Ca5YCu6 [Cmmm] was studied in ML-r2SCAN meta-GGA, where its Im ε_inter at ħω = 0.75 eV equals 17.4.

Ca2Sn4InGe3 [P4mm] was studied in ML-r2SCAN meta-GGA, where its Im ε_inter at ħω = 0.75 eV equals 48.1.

Within ML-r2SCAN meta-GGA, Hf2AuNi9 [P4/mmm] is found to have an Im ε_inter at ħω = 0.75 eV of 38.1.

Within ML-r2SCAN meta-GGA, Sc4CoSnS [Cmcm] is found to have an Im ε_inter at ħω = 0.75 eV of 28.4.

PrLi3Al7 [R-3c] was studied in ML-r2SCAN meta-GGA, where its Im ε_inter at ħω = 0.75 eV equals 53.

Within ML-r2SCAN meta-GGA, Ca6CuZn5 [Cmmm] is found to have an Im ε_inter at ħω = 0.75 eV of 16.4.

Within ML-r2SCAN meta-GGA, SrMgZn [C2/m] is found to have an Im ε_inter at ħω = 0.75 eV of 47.6.

Within ML-r2SCAN meta-GGA, Mg9In4 [P-43m] is found to have an Im ε_inter at ħω = 0.75 eV of 104.